Machine-learning estimates, not calculations

C2/m MnPS3(001)/Pm-3m CsAu(110) interface
functional: ML-r2SCAN+rVV10
separation work: 0.36 J m⁻²

Fm-3m Ir(110)/Cmcm HfSi2(021) interface
functional: ML-r2SCAN+rVV10
separation work: 5.15 J m⁻²